# Learned estimates of DFT results for known or invented materials (not simulated directly)

[ML-r²SCAN] HfMoP2 [P-3m1]: predicted E_gap = 0.00 eV
[ML-HSE06 with spin–orbit coupling] MgSeTe (37.5% Te)/In0.875Ga0.125P0.75Sb0.25 interface, (001) orientation, at the in-plane lattice constant of Zn0.375Cd0.625Se (remark: this method failed a lab check): barrier height for holes going from the first layer to the second layer = -1.02 eV
[ML-r2SCAN+rVV10] SrO-terminated SrTiO3(001)/TiN(001) interface (remark: this method failed a lab check): W_sep = 0.78 J/m^2
[ML-r2SCANh] NaPt2S3 [R-3m]: ΔHf = -0.78 eV per atom
[ML-r2SCAN+rVV10] FrNa2P [Pmmn]: hole mass = 1.09 m_e
[ML-r²SCAN] Ba3AlIn3Ag5Pd4 [I4/mmm]: Drude plasma energy ħΩ_p = 4.17 eV
[ML-r2SCAN+rVV10] amorphous Ba54Ti46 oxide (remark: a learned potential made the glass): mass density = 4.72 g/cm3
[ML-PBEsol+U] Sr3MgIrO6 [R-3c] (remark: without LO-TO splitting): maximum zone-center phonon frequency (no LO-TO splitting) = 641 1/cm